{"formula": "In₂PdBaSi", "sg": "I4mm", "xc": "ML-DFT-r2SCAN", "bulk modulus [GPa]": 64}
{"formula": "tetragonal Hf₃Ge₂(110)/rhombohedral InBO₃(101̄1) junction", "xc": "ML-r2SCAN+rVV10", "remark": "this method failed a lab check", "work of separation [J/m²]": 3.02}
{"formula": "crystalline Nb3YN4 on amorphous Al2O3 with 7 O/nm² between them", "xc": "ML-DFT-r2SCAN", "remark": "a learned potential made the glass", "unrelaxed work of separation [J/m²]": 3.88}
{"formula": "TaC(100) contact to ML PtS₂", "xc": "ML-r2SCAN+rVV10", "unrelaxed work of separation [J/m²]": 1.27}
{"formula": "Li4Ta3NbO12", "sg": "R3", "xc": "ML-DFT-r2SCAN", "mean lattice thermal conductivity with one isotope of each element at 300 K by the Boltzmann equation in r2SCAN [W/(m K)]": 4.5}
{"formula": "FeZrCoSi glass (atomic ratio Fe:Zr:Co:Si = 54:23:18:5)", "xc": "ML-DFT-r2SCAN", "remark": "a learned potential made the glass", "density [g/cm³]": 7.40}
{"formula": "Ga3O4F2", "sg": "P-1", "xc": "ML-r2SCAN+U", "hole mass [m_e]": 4.4}
{"formula": "NbYSrBaO₆(0 1 0) surface", "sg": "P1̄", "case": "from the bulk band edges", "xc": "ML-DFT-HSE06", "ionization potential [eV]": 6.41}
{"formula": "CaS₂O₆", "sg": "R3", "xc": "ML-HSEsol", "energy of formation [eV per atom]": -1.83}
{"formula": "NbZrSrK₅O₅F₆", "sg": "P4", "xc": "ML-PBEsol+U", "static permittivity": 18.7}
{"formula": "BaAc2Al2TiO9", "sg": "P63/mmc", "case": "Ba vacancy, in the growth that favours it most", "xc": "ML-r2SCAN with HSE06 band edges", "remark": "further charges may be stable", "formation energy with Fermi level in mid gap [eV]": 1.01}
{"formula": "Ga–Ti–Bi–O glass (16.7 at.% Ga, 14.8 at.% Ti, 5.6 at.% Bi and 63 at.% O)", "xc": "ML-r2SCAN+rVV10", "remark": "a learned potential made the glass", "Young's modulus [GPa]": 97}